Machine-learning estimates, not calculations

Formula & Space group & System & Method & Remark & Result \\
\hline
wurtzite AlN & - & Ge$_\text{i}$ migration, 2- charge state & ML-estimated r2SCAN meta-GGA & - & migration barrier 1.69 eV \\
HfO2 & Pca21 & C on Hf's site next to Sn on Hf's site & surrogate HSE06 hybrid DFT & - & pairing energy (positive if bound) for (C$_\text{Hf}$–Sn$_\text{Hf}$)$^{6-}$ formed from C$_\text{Hf}^{4-}$ + Sn$_\text{Hf}^{2-}$ 0.16 eV \\
θ-Al$_2$O$_3$ & C2/m & N$_\text{O}$-F$_\text{i}$ complex & ML-estimated HSE06 hybrid DFT & - & pairing energy (positive if bound) for (N$_\text{O}$–F$_\text{i}$)$^{0}$ formed from N$_\text{O}^{0}$ + F$_\text{i}^{0}$ 1.9 eV \\
hexagonal GaN & - & Cu$_\text{Ga}$-S$_\text{N}$ complex & ML-estimated HSE06 hybrid DFT & - & pairing energy (positive if bound) for neutral pair from neutral constituents 3.58 eV \\
cubic Y$_2$O$_3$ & Ia$\bar{3}$ & As$_\text{O}$-Ca$_\text{Y}$ complex & ML-estimated HSE06 hybrid DFT & shallow levels aren't counted & (-/2-) level relative to the valence band maximum 3.25 eV \\
wurtzite ZnO & P6$_3$mc & Al$_\text{Zn}$-N$_\text{O}$ complex & surrogate HSE06 hybrid DFT & - & pairing energy (positive if bound) for neutral pair from neutral constituents 1.99 eV \\
zinc-blende GaAs & F$\bar{4}$3m & Va$_\text{Ga}$-Cr$_\text{i}$ complex & ML-estimated HSE06 hybrid DFT & shallow levels aren't counted & (0/-) level relative to the valence band maximum 0.19 eV \\
rutile SnO2 & P42/mnm & Ca on Sn's site next to interstitial Cr & ML-estimated HSE06 hybrid DFT & shallow levels aren't counted & (+/0) level's depth below the conduction band minimum 0.43 eV \\
h-BN & - & Ta$_\text{B}$-Ni$_\text{i}$ complex & ML-predicted HSE06 hybrid DFT & - & pairing energy (positive if bound) for (Ta$_\text{B}$–Ni$_\text{i}$)$^{2+}$ formed from Ta$_\text{B}^{+}$ + Ni$_\text{i}^{+}$ 0.83 eV \\
β-Ga$_2$O$_3$ & C2/m & In$_\text{Ga}$-Y$_\text{Ga}$ complex & ML-predicted HSE06 hybrid DFT & - & pairing energy (positive if bound) for (In$_\text{Ga}$–Y$_\text{Ga}$)$^{0}$ formed from In$_\text{Ga}^{0}$ + Y$_\text{Ga}^{0}$ -0.02 eV \\
Hf1 O4 Zr1 & Pc & Be$_\text{Zr}$-Y$_\text{Hf}$ complex, atomically ordered alloy & surrogate HSE06 hybrid DFT & - & pairing energy (positive if bound) for neutral pair from neutral constituents 1.45 eV \\
α-quartz SiO$_2$ & - & As$_\text{O}$-Cu$_\text{i}$ complex & ML-estimated HSE06 hybrid DFT & shallow levels aren't counted & (+/0) level relative to the valence band maximum 3.11 eV \\
alpha-Ge & - & As$_\text{Ge}$-Mn$_\text{Ge}$ complex & estimated HSE06 hybrid DFT & - & pairing energy (positive if bound) for neutral pair from neutral constituents 0.93 eV \\
bcc Ta & - & K–vacancy pair moving on the Ta sublattice & ML-r2SCAN meta-GGA & - & migration barrier 1.35 eV \\
ZrO2 & P42/nmc & As migration by the interstitial mechanism, tetragonal, charge +1 & estimated r2SCAN meta-GGA & - & migration barrier 1.37 eV \\
bixbyite In2O3 & Ia-3 & Ti on In's site next to interstitial Ni & surrogate HSE06 hybrid DFT & - & pairing energy (positive if bound) for (Ti$_\text{In}$–Ni$_\text{i}$)$^{2+}$ formed from Ti$_\text{In}^{+}$ + Ni$_\text{i}^{+}$ -0.27 eV \\